Within ML-r2SCAN, Lu2SnTe4 (Pnma, #62) is found to have a high-frequency dielectric constant ε_∞ (r2SCAN) of 11.2.

Bi3LaO6 (P-1, #2) was studied in ML-r²SCANh, where its high-frequency dielectric constant equals 4.73.

Within ML-HSEsol, Au4CuI3Br2 (C222_1, #20) is found to have a high-frequency dielectric constant of 4.95.

Ca4LiAs3O12 (Im-3m, #229) was studied in ML-HSE06, where its high-frequency dielectric constant equals 3.53.

Within ML-r2SCAN, GaSm3S6 (Pnnm, #58) is found to have a high-frequency dielectric constant ε_∞ (r2SCAN) of 7.29.

Cu3NbSe4 (P-43m) was studied in ML-r2SCAN, where its high-frequency dielectric constant ε_∞ (r2SCAN) equals 6.94.

Hf2(CN2)F6 (P42/mcm) was studied in ML-r2SCAN, where its high-frequency dielectric constant ε_∞ (r2SCAN) equals 2.79.

Within ML-r2SCAN, SnIn3CdP5 (P2_1, #4) is found to have a high-frequency dielectric constant ε_∞ (r2SCAN) of 10.0.

Sr3Hf2Ni3O10 (P-1) was studied in ML-HSE06, where its high-frequency dielectric constant equals 4.01.

Ge8Se7S (P-1, #2) was studied in ML-r2SCAN, where its high-frequency dielectric constant equals 12.3.

Within ML-r2SCAN, Ta2ZrCdO8 (P2, #3) is found to have a high-frequency dielectric constant of 4.74.

Within ML-HSE06, AgBS2 (Pmn2_1, #31) is found to have a high-frequency dielectric constant of 5.79.